Estimated by a model fitted to DFT

| crystal | method | remark | work of separation W_sep [J m-2] |
|---|---|---|---|
| Fm-3m LaS(100) on Pm-3m ScAl3(111) | ML-predicted r²SCAN+rVV10 | - | 1.3 |
| film of orthorhombic Pd₇Se₄ (100) on CsCl-type YAg (110) | ML-predicted r²SCAN+rVV10 | - | 3.2 |
| film of trigonal Sc₂C (0001) on orthorhombic Y₃Ge₅ (001) | ML-predicted r²SCAN+rVV10 | - | 2.7 |
| film of cubic VN (100) on rhombohedral LiCoO₂ (0001) | ML-predicted r²SCAN+rVV10 | this method failed a lab check: work of separation | 0.9 |
| Pmmn Cu3Al(021) on P6/mmm VB2(10-11) | ML-predicted r²SCAN+rVV10 | - | 2.9 |
| I41/amd Mo2N(001) on I4/mcm TiSb2(110) | ML-predicted r²SCAN+rVV10 | - | 2.3 |
| film of hexagonal YGa₂ (11-20) on face-centered cubic Rh (111) | ML-predicted r²SCAN+rVV10 | - | 3.9 |
| Fm-3m TiN(100) on I41/amd TbPO4(110) | ML-predicted r²SCAN+rVV10 | this method failed a lab check: work of separation | 1 |
| film of cubic Ir (111) on hexagonal Nb₂AlC (0001) | ML-predicted r²SCAN+rVV10 | - | 6.3 |
| Pnma BaCu2S2(100) on Fm-3m CaS(100) | ML-predicted r²SCAN+rVV10 | - | 1.1 |
| film of orthorhombic CaAg (001) on cubic NaBr (100) | ML-predicted r²SCAN+rVV10 | this method failed a lab check: work of separation | 0.4 |
| film of cubic NiAl (111) on tetragonal CuGaSe₂ (110) | ML-predicted r²SCAN+rVV10 | this method failed a lab check: work of separation | 1.7 |
| film of cubic LaSn₃ (100) on tetragonal CaMoO₄ (001) | ML-predicted r²SCAN+rVV10 | this method failed a lab check: work of separation | 0.9 |
| Sr (111) on anti-anatase-structured Mo₂N (001) | ML-predicted r²SCAN+rVV10 | this method has passed no lab check, and failed one on pairs that react | 1.7 |
| film of cubic NiMnSb (111) on rhombohedral Y₂C (0001) | ML-predicted r²SCAN+rVV10 | - | 2.5 |
| R-3c LaCuO3(11-20) on Fd-3m YPt2(110) | ML-predicted r²SCAN+rVV10 | - | 3.6 |
| Ce (111) on Ta-terminated TaN (0001) (ε-TaN type) | ML-predicted r²SCAN+rVV10 | this method has passed no lab check, and failed one on pairs that react | 4 |
| I-4 Ti3Ge(110) on I41md NbAs(001) | ML-predicted r²SCAN+rVV10 | - | 5 |
| film of NaCl-type PaN (111) on hexagonal Ti₂GaC (10-10) | ML-predicted r²SCAN+rVV10 | - | 2.4 |
| film of orthorhombic MoO₃ (100) on cubic CdTe (110) | ML-predicted r²SCAN+rVV10 | - | 0.2 |
| I4/mmm Ca4Sb2O(001) on P212121 Ag2GeO3(001) | ML-predicted r²SCAN+rVV10 | - | 1.5 |
| Pnma LaGaO3(100) on Fm-3m LaN(100) | ML-predicted r²SCAN+rVV10 | - | 1 |
| film of face-centered cubic Au (111) on body-centered cubic Li (110) | ML-predicted r²SCAN+rVV10 | - | 2.4 |
| Fm-3m HfN(100) on P63/mmc LiO(10-12) | ML-predicted r²SCAN+rVV10 | this method failed a lab check: work of separation | 7.1 |